Surrogate-model predictions

At the estimated r2SCAN+rVV10 level, LaZn5(11-21) (P6/mmm) deposited on ThIr5(11-21) (P6/mmm) shows a work of separation of 4.25 J/m².

According to estimated r2SCAN+rVV10, Pm(0001) (P63/mmc) deposited on Nb3Ge(111) (Pm-3n) has a work of separation of 3.1 J/m².

According to estimated r2SCAN+rVV10, the Zr(0001)/S-terminated Ti2SC(0001) (211 MAX structure) interface (remark: this method has passed no lab check, and failed one on pairs that react) has a work of separation of 3.45 J/m².

At the estimated r2SCAN+rVV10 level, TiN(100) (Fm-3m) deposited on TaN(11-20) (P-62m) shows a work of separation of 3.04 J/m².

According to estimated r2SCAN+rVV10, RuO2(100) (P42/mnm) deposited on Cu2SnTe3(121) (Imm2) has a work of separation of 0.94 J/m².

According to estimated r2SCAN+rVV10, HfTe2(0001) (P-3m1) deposited on Ac(111) (Fm-3m) has a work of separation of 1.63 J/m².

At the estimated r2SCAN+rVV10 level, P-6m2 WC(10-10) on P63/mmc ZrNi3(10-10) shows a work of separation of 4.95 J/m².

According to estimated r2SCAN+rVV10, Fm-3m HoTe(100) on Fm-3m HfO2(111) (remark: this method failed a lab check: work of separation) has a work of separation of 0.76 J/m².

According to estimated r2SCAN+rVV10, RuO2(110) (P42/mnm) deposited on AgScO2(01-12) (R-3m) (remark: this method failed a lab check: work of separation) has a work of separation of 1.81 J/m².

At the estimated r2SCAN+rVV10 level, In(101) (I4/mmm) deposited on PtSb(10-10) (P63/mmc) shows a work of separation of 1.31 J/m².

According to estimated r2SCAN+rVV10, TaC(100) (Fm-3m) deposited on Ti5Se4(110) (I4/m) has a work of separation of 1.16 J/m².

According to estimated r2SCAN+rVV10, TiS3(001) (P21/m) deposited on ZnSe(110) (F-43m) has a work of separation of 0.23 J/m².